# Properties predicted by machine learning for materials that may not exist

crystal & symmetry & functional & predicted least direct gap with spin-orbit coupling [eV] \\
\hline
NaCaBO$_{3}$ & Pc & ML-r2SCAN+rVV10 & 4.59 \\
K2Zn3Si2S4O4 & C2 & ML-r2SCAN+rVV10 & 3.68 \\
Au$_{2}$SiTe$_{2}$ & P2$_{1}$/c & ML-HSE06 & 0.98 \\
Cs6CaBeCl10 & R-3c & ML-r2SCAN & 5.53 \\
Ra$_{3}$Sr$_{4}$Ca$_{2}$N$_{6}$ & Ama2 & ML-r2SCAN & 0.74 \\
Ca$_{2}$PdSnO$_{6}$ & P2$_{1}$/c & ML-r2SCAN & 1.35 \\
K$_{2}$PbZnF$_{6}$ & Fm-3m & ML-r2SCAN & 4.68 \\
K2S4O9 & P21/c & ML-HSE06 & 4.97 \\